Machine-learning estimates, not calculations

m-HfO2, C on Hf's site next to S on O's site by surrogate HSE06 (remark: shallow levels aren't counted) -> ε(+6/+4) referenced to the valence band edge 0.84 eV